Predictions of a model fitted to DFT for materials that may not exist (not calculations).

- ThNi2 (10-10) on a rhombohedral alumina (01-12) substrate: ML-r2SCAN+rVV10 (remark: this method failed a lab check) ideal work of separation (W_sep) 1.96 J/m^2
- tin selenide (100) [Pnma] on a KPrSe2 (10-14) [R-3m] substrate: ML-r2SCAN+rVV10 (remark: this method failed a lab check) ideal work of separation (W_sep) 0.46 J/m^2
- Cmcm TiSi2(001) on R-3m KLaO2(10-14): ML-r2SCAN+rVV10 (remark: this method failed a lab check) ideal work of separation (W_sep) 1.08 J/m^2
- lanthanum nitride (100) on a triclinic HZO (001) [baddeleyite (001)] substrate: ML-r2SCAN+rVV10 (remark: this method failed a lab check) ideal work of separation (W_sep) 1.78 J/m^2
- chrome carbide (001) on a tetragonal barium titanate (100) substrate: ML-r2SCAN+rVV10 (remark: this method failed a lab check) ideal work of separation (W_sep) 2.75 J/m^2
- hafnium (0001) on an iron diselenide (001) substrate: ML-r2SCAN+rVV10 (remark: this method failed a lab check) ideal work of separation (W_sep) 3.38 J/m^2
- yttrium borate (100) on an yttrium niobate (010) substrate: ML-r2SCAN+rVV10 (remark: this method failed a lab check) ideal work of separation (W_sep) 1.28 J/m^2
- pentatungsten trisilicide (101) on a magnesium niobate (010) substrate: ML-r2SCAN+rVV10 (remark: this method failed a lab check) ideal work of separation (W_sep) 1.80 J/m^2